Surrogate-model predictions

[estimated r2SCAN+rVV10] Fm-3m TbAs(100) on Fdd2 Sr3P4(100) (remark: this method failed a lab check: work of separation): work of separation = 0.94 J/m²
[estimated r2SCAN+rVV10] WSi2(110) (I4/mmm) on an In(001) (I4/mmm) substrate: work of separation = 1.84 J/m²
[estimated r2SCAN+rVV10] NbN(10-11) (P-6m2) on a Pt2Si(100) (I4/mmm) substrate: work of separation = 3.47 J/m²
[estimated r2SCAN+rVV10] Cmcm NiB(010) on Fm-3m Cs2PbCl6(100) (remark: this method failed a lab check: work of separation): work of separation = 0.24 J/m²
[estimated r2SCAN+rVV10] ScAl3(110) (Pm-3m) on a Ni3Si(110) (Pm-3m) substrate: work of separation = 4.5 J/m²
[estimated r2SCAN+rVV10] P63/mmc Be(10-10) on P42/mnm MgF2(101) (remark: this method failed a lab check: work of separation): work of separation = 0.73 J/m²
[estimated r2SCAN+rVV10] TbTe(100) (Fm-3m) on a Mo3B2(100) (P4/mbm) substrate: work of separation = 2.45 J/m²
[estimated r2SCAN+rVV10] W5Si3(100) (I4/mcm) on a HfSiS(001) (P4/nmm) substrate: work of separation = 1.32 J/m²
[estimated r2SCAN+rVV10] Pt2Si3(0001) (P63/mmc) on a LaMg(111) (Pm-3m) substrate: work of separation = 2.72 J/m²
[estimated r2SCAN+rVV10] Co(100) (Fm-3m) on an In6WO12(12-3-1) (R-3) substrate (remark: this method failed a lab check: work of separation): work of separation = 1.91 J/m²
[estimated r2SCAN+rVV10] P42/mnm TaO2(110) on C2/c GdNbO4(010) (remark: this method failed a lab check: work of separation): work of separation = 1.56 J/m²
[estimated r2SCAN+rVV10] YPt2(111) (Fd-3m) on a Rh(111) (Fm-3m) substrate: work of separation = 4.25 J/m²
[estimated r2SCAN+rVV10] P4/mcc TaTe4(100) on Pm-3n V3Sb(110): work of separation = 3.05 J/m²
[estimated r2SCAN+rVV10] Rh2O3(010) (Pbcn) on a Bi2O2Te(112) (I4/mmm) substrate: work of separation = 1.49 J/m²
[estimated r2SCAN+rVV10] Co(0001)/orthorhombic perovskite-structured CaSnO3(001) stack (remark: this method failed a lab check: a work of adhesion's change between two substrates): work of separation = 2.11 J/m²
[estimated r2SCAN+rVV10] LuNbO4(110) (C2/c) on a CsS(011) (Immm) substrate: work of separation = 0.96 J/m²
[estimated r2SCAN+rVV10] HfTe2(0001) (P-3m1) on an AlAs(110) (F-43m) substrate (remark: this method failed a lab check: work of separation): work of separation = 0.21 J/m²
[estimated r2SCAN+rVV10] Fd-3m LaRu2(100) on P21/m HfSe3(001) (remark: this method failed a lab check: work of separation): work of separation = 1.82 J/m²
[estimated r2SCAN+rVV10] TaS2(0001) (P63/mmc) on a BaMg2Sb2(0001) (P-3m1) substrate (remark: this method failed a lab check: work of separation): work of separation = 0.81 J/m²
[estimated r2SCAN+rVV10] CuAu(101)/scheelite-structured HfGeO4(001) stack (remark: this method failed a lab check: a work of adhesion's change between two substrates): work of separation = 0.75 J/m²
[estimated r2SCAN+rVV10] Al(100) (Fm-3m) on a RbHoSe2(0001) (R-3m) substrate (remark: this method failed a lab check: work of separation): work of separation = 0.23 J/m²
[estimated r2SCAN+rVV10] CaMg2N2(0001) (P-3m1) on a CdAs2(100) (I4122) substrate: work of separation = 0.83 J/m²
[estimated r2SCAN+rVV10] Fd-3m YPt2(110) on F-43m InSb(110) (remark: this method failed a lab check: work of separation): work of separation = 2.06 J/m²
[estimated r2SCAN+rVV10] Ag(100) (Fm-3m) on a Zn(0001) (P63/mmc) substrate: work of separation = 1.74 J/m²
[estimated r2SCAN+rVV10] Au(100) (Fm-3m) on a Fe4N(111) (Pm-3m) substrate: work of separation = 3.46 J/m²
[estimated r2SCAN+rVV10] TbMg(100) (Pm-3m) on a MgIn2S4(100) (Fd-3m) substrate (remark: this method failed a lab check: work of separation): work of separation = 3.53 J/m²
[estimated r2SCAN+rVV10] Mo3Ge(100) (Pm-3n) on a Nb3Si2(100) (P4/mbm) substrate: work of separation = 4.56 J/m²
[estimated r2SCAN+rVV10] CoGa(110) (Pm-3m) on an AuI(001) (P42/ncm) substrate (remark: this method failed a lab check: work of separation): work of separation = 0.35 J/m²
[estimated r2SCAN+rVV10] Rh(111) (Fm-3m) on a FePd(001) (P4/mmm) substrate: work of separation = 5.29 J/m²
[estimated r2SCAN+rVV10] Pm-3m TmMg(100) on C2/m Ga2O3(100) (remark: this method failed a lab check: work of separation): work of separation = 2.12 J/m²
[estimated r2SCAN+rVV10] SrTiO3(100) (Pm-3m) on an Er2O2Se(0001) (P-3m1) substrate: work of separation = 1.34 J/m²
[estimated r2SCAN+rVV10] Pmn21 Cu2ZnSiS4(010) on P-3m1 CaZn2As2(0001): work of separation = 0.55 J/m²